According to ML-DFT-r2SCAN, Ta alloyed with La (T = 700 K) has a grain boundary segregation free energy of -1.33 eV.
At the ML-DFT-r2SCAN level, Cr in Rh at 650 K shows a grain boundary segregation free energy of -0.11 eV.